Estimates from a network trained on simulations for possibly hypothetical materials (not simulated directly).

| Compound | Space group | Functional | Predicted bandgap energy [eV] |
|---|---|---|---|
| Ni1 Te2 Zn1 | #160 | ML-G0W0 with spin-orbit coupling | 0.61 |
| Sc2Co2Sn | R-3 | ML-HSE | 0.00 |
| O14H8Zn2Ru8 | P-1 | ML-HSE | 1.79 |
| Ga2 Ni1 Se4 | #164 | ML-HSE | 1.41 |
| CsInGeCl6 | P312 | ML-HSE | 4.03 |
| Ag5 Cs2 F19 Ga1 H1 Re2 | #198 | ML-HSE | 2.33 |
| Zn5(TaH3)2(TaO3)2(OH)8 | C2/m | ML-HSE | 1.93 |
| WMo2Ge2Se2S2 | P3m1 | ML-HSE | 0.75 |
| GdY15O24 | Cmc21 | ML-HSE | 5.49 |
| Ba2Sb2Te3 | C2/c | ML-HSE | 0.63 |
| Fe2 Ge3 Rh4 Sn1 | #6 | ML-HSE | 0.00 |
| F32 H12 P3 Sb1 | #1 | ML-HSE | 8.08 |
| SrSnSe2 | Cm | ML-HSE | 0.71 |
| copper(II) orthoarsenate | #119 | ML-HSE | 3.73 |
| Au2 O4 Sc1 | #15 | ML-HSE | 1.69 |
| TiTlCuMoCl6 | I-4 | ML-HSE | 2.05 |